ML estimates for possibly hypothetical materials (not calculations).

Calculations on In0.9375Ga0.0625P/Al0.375Ga0.625As0.6875P0.3125 on GaAs(001) with ML-HSE06 + SOC (remark: this method failed a lab check) yield a hole barrier from In₀.₉₃₇₅Ga₀.₀₆₂₅P into Al₀.₃₇₅Ga₀.₆₂₅As₀.₆₈₇₅P₀.₃₁₂₅ of -0.02 eV.